CuInSe2 in P2/m, neutral Cu vacancy by ML-r2SCAN+rVV10 -> change of the net moment by a vacancy 0.001 μB
Pb3Te3O11 in Pn-3, no. 201, neutral vacancy on the oxygen sublattice (VO) by ML-r2SCAN -> change of the net moment by a vacancy -0.002 μB
MgGe3S4 in Pm, no. 6, neutral vacancy on the sulfur sublattice (VS) by ML-r2SCAN+rVV10 -> change of the net moment by a vacancy 0.001 μB
La2Pt3Si in R-3m, no. 166, neutral vacancy on the platinum sublattice (VPt) by ML-r2SCANh -> change of the net moment by a vacancy 0.003 μB
Zr2Pd3Cu in P4mm, no. 99, neutral vacancy on the palladium sublattice (VPd) by ML-r2SCAN -> change of the net moment by a vacancy 0.001 μB
Sc3NiPt2 in P4/mmm, no. 123, neutral vacancy on the scandium sublattice (VSc) by ML-r2SCAN -> change of the net moment by a vacancy -0.001 μB
ordered Zr0.875Ti0.125O2 in P-1, no. 2, neutral vacancy on the oxygen sublattice (VO) by ML-r2SCAN -> change of the net moment by a vacancy 0.003 μB
RhV3O6 in R3, no. 146, neutral vacancy on the oxygen sublattice (v_{O}) by ML-r2SCAN -> change of the net moment by a vacancy 0.401 μB
Ir3Te2 in Ibam, neutral Ir vacancy by ML-r2SCAN -> change of the net moment by a vacancy -0.002 μB
Ni3InSb2 in I4/mmm, no. 139, neutral vacancy on the indium sublattice (VIn) by ML-r2SCAN -> change of the net moment by a vacancy 0.002 μB
LuNb2Co6CuB3 in P6/mmm, neutral Cu vacancy by ML-r2SCAN -> change of the net moment by a vacancy 0.009 μB
Y5PdAgSb in Fmmm, no. 69, neutral vacancy on the antimony sublattice (VSb) by ML-PBEsol -> change of the net moment by a vacancy 0.002 μB
NaAuP2 in C2/c, no. 15, neutral vacancy on the sodium sublattice (VNa) by ML-r2SCAN -> change of the net moment by a vacancy 0.002 μB
K2Zn2AsP in P-6m2, no. 187, neutral vacancy on the potassium sublattice (VK) by ML-r2SCAN -> change of the net moment by a vacancy 0.010 μB
Sr2Nd2O5 in C2/c, no. 15, neutral vacancy on the oxygen sublattice (VO) by ML-r2SCAN+rVV10 (remark: 4f moments left out) -> change of the net moment by a vacancy 0.002 μB
FePd4Cu5 in P4/mmm, no. 123, neutral vacancy on the copper sublattice (VCu) by ML-r2SCAN -> change of the net moment by a vacancy 0.098 μB
Pt6Zn2Si in Fm-3m, neutral Zn vacancy by ML-r2SCAN -> change of the net moment by a vacancy 0.003 μB
Mn3Ga2Hg3Pt3Se6S12 in C2, neutral Se vacancy by ML-r2SCAN -> change of the net moment by a vacancy 0.000 μB
HfAl in Pm-3m, no. 221, neutral vacancy on the hafnium sublattice (VHf) by ML-r2SCAN -> change of the net moment by a vacancy 0.001 μB
Ac3Al5O12 in Ia-3d, no. 230, neutral vacancy on the oxygen sublattice (VO) by ML-r2SCAN -> change of the net moment by a vacancy 0.002 μB
RbMgBi in P4/nmm, no. 129, neutral vacancy on the magnesium sublattice (VMg) by ML-r2SCAN -> change of the net moment by a vacancy 0.003 μB
Rb4Li3BiTe3Se2 in P21, no. 4, neutral vacancy on the tellurium sublattice (VTe) by ML-r2SCAN+rVV10 -> change of the net moment by a vacancy -0.002 μB
Fe13Ru7O30 in P1, neutral O vacancy by ML-r2SCAN+U -> change of the net moment by a vacancy -0.046 μB
Hf4ZrC5 in I4/m, neutral C vacancy by ML-r2SCAN -> change of the net moment by a vacancy 0.002 μB